Estimated by a model fitted to DFT

ML-predicted DFT-HSE06 gives the Nb–Li complex (Nb(Al)–Liᵢ) in alpha-alumina an E_bind (> 0 is attractive) for Nb(Al)⁻ + Liᵢ⁻ ⇌ (Nb(Al)–Liᵢ)²⁻ of 1.61 eV.